Crystal & Space group & Method & αe [Å³ per formula unit] \\
\hline
Sr3Na2Te4 & C2/m & ML-HSE06 & 43.2 \\
Li₃NbTe₂S₂ & Cmm2, No. 35 & ML-r2SCAN and r2SCAN+rVV10 & 28.7 \\
Y(OH)2Cl & P21/m & ML-HSE06 & 7.0 \\
Na₁₂Y₃FeF₂₄ & Pmc2₁, No. 26 & ML-HSE06 & 27.9 \\
MgZn₃Cu₃MoSe₆O₂₇ & P1, No. 1 & ML-HSE06 & 45.6 \\
MgMn2SnO6 & R3 & ML-r2SCAN+U and HSE06 & 16.0 \\
C₂₈H₂₈CoN₂O₆ & P1̄, No. 2 & ML-r2SCAN & 49.3 \\
Ba₃Ag₂S₄ & C2/m, No. 12 & ML-HSE06 & 33.8 \\